Estimates, from a fitted model

Columns: ML-estimated Debye temperature [K]; ML-estimated formation enthalpy [eV/atom]; ML-estimated Young's modulus [gigapascals]; ML-estimated polycrystalline bulk modulus [gigapascals]; ML-estimated shear modulus [gigapascals]
Ce<sub>2</sub>Si<sub>5</sub>Pt<sub>3</sub>: 319, -1.0, 180, 144, 68
Re<sub>0.19</sub>Os<sub>0.81</sub>: 463, -0.09, 639, 401, 262
V5Se4: 331, -0.80, 122, 85, 49.5
DyNb<sub>2</sub>Si<sub>2</sub>Sn<sub>4</sub>Os<sub>3</sub>: 324, -0.40, 213, 158, 85
Ca<sub>7</sub>Co<sub>3</sub>: 222, -0.01, 28.6, 26.1, 11.1
Mn0.52Zn0.48Sb2S4: 229, -0.48, 44.5, 35.1, 18.4
tetragonal LaNdS<sub>2</sub>O (P4/nmm, no. 129): 295, -2.9, 101, 85, 39.5
Al<sub>1.01</sub>Co<sub>0.495</sub>B<sub>0.2475</sub>Ni<sub>0.2475</sub>: 573, -0.48, 231, 162, 92
NiCo<sub>3</sub>Al: 439, -0.28, 194, 166, 73
Nb<sub>0.8</sub>RuSb<sub>0.8</sub>S<sub>0.2</sub>: 305, -0.47, 180, 170, 69
ScGe<sub>3</sub>: 370, -0.48, 131, 87, 52
CeEu<sub>3</sub>GaS<sub>6</sub>: 254, -2.1, 72, 56, 28.7
Na(NiSe)<sub>2</sub>: 226, -0.56, 52, 47.5, 19.8
Pd<sub>20.4</sub>Ru<sub>4.56</sub>Fe<sub>1.14</sub>Al<sub>3.9</sub>: 318, -0.30, 196, 194, 70
CaTeMo4O16: 353, -2.0, 75, 54, 29.4
LaNdSeSO: 269, -3.0, 99, 79, 38.5
Pr<sub>0.05</sub>Nd<sub>0.95</sub>: 159, -0.05, 41.3, 32.4, 16.1
Hf<sub>2</sub>VO<sub>4</sub>: 419, -3.2, 221, 175, 86
Co0.7Si0.3: 494, -0.39, 253, 219, 92
BiK: 127, -0.44, 20.7, 16.6, 8.0
Sr<sub>7</sub>Ge<sub>3</sub>: 216, -0.55, 40.0, 29.9, 16.4
RbGdZnS<sub>3</sub>: 231, -1.8, 49.1, 34.6, 19.7
Sr<sub>3</sub>Ta<sub>2</sub>ZnO<sub>9</sub>: 364, -3.1, 165, 150, 64
LaNi2B2O: 466, -1.2, 199, 164, 76
HoPtGa<sub>3</sub>: 260, -0.79, 118, 107, 44.0
Re<sub>0.69</sub>Ru<sub>0.31</sub>: 442, -0.10, 477, 349, 187
Ta4Ni3Te16: 166, -0.33, 49.8, 40.1, 19.5
CNiO<sub>2</sub>: 428, -1.1, 90, 58, 35.9
I4/mmm EuCu1.75P1.97As0.03: 288, -0.76, 112, 76, 45.2
ZrGe<sub>1.79</sub>Al<sub>0.21</sub>: 409, -0.69, 192, 119, 78
Ni2AlCa2: 336, -0.33, 82, 64, 31.6
Cu<sub>2</sub>Os<sub>2</sub>O<sub>7</sub>: 399, -1.0, 185, 182, 71